1. C4H7CdIN2OS2 in No. 14: ML-HSE06 estimated bandgap energy 4.46 eV
2. C12H13NO3FePb in No. 2: ML-HSE06 estimated bandgap energy 4.25 eV
3. WPt3Zn2 in No. 123: ML-HSE06 estimated bandgap energy 0.00 eV
4. CaPbBr4 in No. 12: ML-HSE06 estimated bandgap energy 3.90 eV
5. Ag2SeO3 in No. 14: ML-HSE06 estimated bandgap energy 3.36 eV
6. Sr2LuSbO6 in R-3: ML-HSE06 estimated bandgap energy 5.53 eV
7. Mg2Nb2O7 in No. 227: ML-DD-RSH-CAM estimated bandgap energy 4.33 eV
8. Ba8Ga7 in No. 198: ML-HSE06 estimated bandgap energy 0.00 eV
9. C7H5Br2NO in Pnma: ML-HSE06 estimated bandgap energy 4.00 eV
10. Ge2Si2O7 in No. 4: ML-GW (G₀W₀@r2SCAN) estimated bandgap energy 7.25 eV
11. AgCdGaS3 in P-1: ML-G0W0 with spin-orbit coupling estimated bandgap energy 2.15 eV
12. BaMoO4 in No. 62: ML-GW (G₀W₀@r2SCAN) estimated bandgap energy 6.94 eV
13. PPoCl in No. 156: ML-HSE06 estimated bandgap energy 1.19 eV
14. ZnBe2S3 in I-4m2: ML-DD-RSH-CAM with spin-orbit coupling estimated bandgap energy 4.52 eV
15. La2Fe11Ge2O22 in No. 164: ML-HSE06 estimated bandgap energy 0.16 eV
16. Nb2PuO7 in No. 166: ML-HSE06 estimated bandgap energy 2.74 eV
17. LiCdBSe3 in No. 9: ML-GW (G₀W₀@r2SCAN) estimated bandgap energy 3.59 eV
18. NiPtAs3 in R-3m: ML-HSE06 estimated bandgap energy 0.00 eV
19. TmAgSi in No. 189: ML-HSE06 (remark: 4f levels left out) estimated bandgap energy 0.00 eV
20. Y4Sn2Se5 in No. 71: ML-HSE06 estimated bandgap energy 0.00 eV
21. Li2TiV2S6 in No. 12: ML-HSE06 estimated bandgap energy 1.03 eV
22. SrInGa2 in No. 194: ML-GW (G₀W₀@HSE06) estimated bandgap energy 0.12 eV
23. CuIn8Li7Te8O48 in P312: ML-HSE06 estimated bandgap energy 2.05 eV
24. Sr3LaAm4TiN9 in I-4m2: ML-HSE06 estimated bandgap energy 0.00 eV